A fitted model's guesses for materials that may not exist (not calculations).

the tetragonal Ba2SrY2O6 (001) surface (No. 139) (from the bulk band edges) was studied in ML-HSE06 hybrid DFT, where its ionization potential (IP) equals 4.90 eV.
tetragonal Cu6TiSnO8 (No. 115) was studied in ML-r2SCAN meta-GGA, where its estimated band gap Eg equals 0.00 eV.
Within ML-r2SCAN meta-GGA, a neutral C vacancy in Sc2ZrSnC (P4/mmm) (C-rich) is found to have an E_f of 2.08 eV.
the tetragonal Sc2Cd2O (112) surface (No. 129) was studied in ML-r2SCAN+rVV10, where its surface energy σ equals 1.15 J/m2.
monoclinic Bi2SeSI2 (No. 7) was studied in ML-HSE06 hybrid DFT, where its high-frequency relative permittivity equals 8.3.
Within ML-r2SCAN meta-GGA, a-W4TiB5 (remark: a learned potential made the glass) is found to have a density ρ of 12.48 g/cm^3.
Within ML-r2SCAN+rVV10 with HSE06 band edges, the Pb(110)–1L GaS interface (remark: this method failed a lab check) is found to have a Schottky barrier height for electrons of 0.42 eV.
C10H6O2N2Cl6 (P-1) was studied in ML-r2SCAN+rVV10, where its heat of formation equals -0.23 eV atom⁻¹.
Within ML-RPBE, the orthorhombic NiPtBe2 (110) surface (No. 26) is found to have a ΔE_C (RPBE) of 2.66 eV.
RbCdBiSe3 (P21/m) was studied in ML-r2SCAN+rVV10, where its electron effective mass m* equals 0.30 m_0.
Within ML-r2SCAN meta-GGA, Zn2SeO5 (C2/c) is found to have a high-frequency relative permittivity of 4.16.
cubic ScSbO2 (No. 220) was studied in ML-r2SCAN meta-GGA, where its bare plasma frequency ωpl equals 5.60 eV.
Within ML-r2SCAN+rVV10, orthorhombic Al4CO4(010) with a trigonal MgBr2(0001) overlayer (remark: this method failed a lab check) is found to have an ideal work of separation of 0.20 J/m2.
trigonal AcGeMoO6 (No. 149) (evaluated at temperature T = 300 K) was studied in ML-r2SCAN+U, where its phonon thermal conductivity of the isotopically pure crystal equals 4.5 W/(m·K).
Within ML-r2SCAN and r2SCAN+rVV10, rhombohedral ZnMnS2 (No. 160) is found to have a high-frequency relative permittivity of 5.53.
The (1-10) surface of C12H12FN5O3 (P-1) (from the bulk band edges) was studied in ML-r2SCAN+rVV10, where its ionization potential (IP) equals 5.79 eV.
Within ML-r2SCAN meta-GGA, Zr(PoO3)2 (P21/c) (at 300 K) is found to have a phonon thermal conductivity of the isotopically pure crystal of 1.77 W/(m·K).
Within ML-r2SCAN+rVV10, monoclinic ordered Zn0.5Cd0.5S (No. 12) is found to have an average linear thermal expansion coefficient at 300 K of 10.7 10⁻⁶/K.
Within ML-r2SCAN with HSE06's shift, amorphous hafnium-arsenic-selenium (12 at.% Hf, 7 at.% As and 81 at.% Se) (remark: a learned potential made the glass; this method failed a lab check) is found to have an estimated E_Tauc of 1.52 eV.
Within ML-DD-RSH-CAM, a calcium dopant on a lanthanum site in rhombohedral LaMg3N3 (No. 166) (remark: further charges may be stable) is found to have a (0/-) defect level above the top of the valence band of 0.34 eV.
B10H12N2O4Rh (P-1) was studied in ML-HSE06 hybrid DFT, where its estimated band gap Eg equals 2.80 eV.
the tetragonal Na2BiInO6 (110) surface (No. 87) (from the bulk band edges) was studied in ML-r2SCAN meta-GGA, where its ionization potential (IP) equals 5.86 eV.
Within ML-r2SCAN+U, the (301) surface of YSO4 (C2/c) (from the bulk band edges) is found to have an ionization potential (IP) of 6.79 eV.
Within ML-HSE06, on the structure from r2SCAN, rhombohedral Ca2Ti7O16 (No. 148) is found to have a high-frequency dielectric constant (HSE06) of 5.61.